Estimated by a model fitted to DFT

| Compound | Functional | Remark | Interface separation energy [J m⁻²] |
|---|---|---|---|
| Cmcm TaB(111) on R-3m Bi(0001) | estimated r²SCAN+rVV10 | - | 1.44 |
| cubic HoMg(100) on a hexagonal Be(0001) substrate | estimated r²SCAN+rVV10 | - | 2.65 |
| trigonal HfTe2(0001) on a tetragonal LaOF(101) substrate | estimated r²SCAN+rVV10 | this method failed a lab check: work of separation | 0.42 |
| cubic BaMoO3(110) on a hexagonal MoP(0001) substrate | estimated r²SCAN+rVV10 | - | 2.47 |
| orthorhombic Y4C5(010) on a cubic BeS(110) substrate | estimated r²SCAN+rVV10 | this method failed a lab check: work of separation | 1.36 |
| tetragonal NbRu(101) on a cubic Ca3PN(100) substrate | estimated r²SCAN+rVV10 | this method failed a lab check: work of separation | 2.23 |
| trigonal HfTe2(0001) on a tetragonal GeO2(101) substrate | estimated r²SCAN+rVV10 | this method failed a lab check: work of separation | 0.32 |
| orthorhombic PdSi(011) on a cubic Mg2Si(111) substrate | estimated r²SCAN+rVV10 | this method failed a lab check: work of separation | 1.5 |
| Fm-3m Cu(110) on Fd-3m Ge(110) | estimated r²SCAN+rVV10 | this method failed a lab check: work of separation | 2.38 |
| rhombohedral TlBiTe2(01-12) on a trigonal BeF2(10-11) substrate | estimated r²SCAN+rVV10 | - | 0.41 |
| cubic NdCd(110) on an orthorhombic NaMgF3(010) substrate | estimated r²SCAN+rVV10 | this method failed a lab check: work of separation | 0.73 |
| cubic Th(111) on a rhombohedral Pt2Te3(0001) substrate | estimated r²SCAN+rVV10 | - | 1.71 |